ML estimates for materials that may not exist.

When an amorphous SiO2/HfO2 gate stack with 10.9×10¹⁴ cations/cm² in its MoO_x dipole layer is calculated with ML-r2SCAN meta-GGA (remark: a learned potential made the glass; this method failed a lab check; the HfO2 is largely crystalline), the threshold shift is -0.245 V.